Machine-learning estimates for known or invented materials (not first-principles results).

Sb(0001) on MgCO3(10−14) (calcite structure) by ML-r²SCAN+rVV10 (remark: this method failed a lab check) => work of interfacial separation per unit area 0.24 J/m²